Rough figures, taken from calculations and perturbed at random

According to approximate HSE06, the Ca_Hf substitutional defect next to Y substituting for Hf in monoclinic HfO2 (remark: the host may rearrange around Ca_Hf–Y_Hf(0); the host may rearrange around Ca_Hf–Y_Hf(-1)) has a transition level above valence band (0/-1) of 1.19 eV.